## germanium(IV) sulfide (GeS2) [#122], germanium-site phosphorus (P_Ge)
ML-r2SCAN with HSE06 band edges results
remark: further charges may be stable
transition level above valence band (0/-1): 2.40 eV

## RaTi4O9 [Pmmn], Ti vacancy
ML-HSE06 hybrid DFT results
remark: further charges may be stable
transition level above valence band (0/-1): 1.78 eV

## Mo2 Ru1 Se4 [#2], selenium-site calcium (Ca_Se)
ML-r2SCAN with HSE06 band edges results
remark: further charges may be stable
transition level above valence band (0/-1): 0.62 eV

## Al1 O5 Rh1 Zr1 [#14], oxygen-site nitrogen (N_O)
ML-HSE06 hybrid DFT results
remark: further charges may be stable
transition level above valence band (0/-1): 1.51 eV

## As4 Ba3 Mo2 [#15], interstitial arsenic (As_i)
ML-HSE06 hybrid DFT results
remark: further charges may be stable
transition level above valence band (0/-1): 0.35 eV

## Ca1 O4 Tl2 [#14], thallium-site lead (Pb_Tl)
ML-r2SCAN with HSE06 band edges results
remark: further charges may be stable
transition level above valence band (0/-1): 1.65 eV

## chalcopyrite silver aluminium telluride, tellurium-site nitrogen (N_Te)
ML-HSE06 hybrid DFT results
remark: further charges may be stable
transition level above valence band (0/-1): 0.04 eV

## Ta2RuFeSn2 [I-42d], Sn vacancy
ML-HSE06 hybrid DFT results
remark: further charges may be stable
transition level above valence band (0/-1): 0.76 eV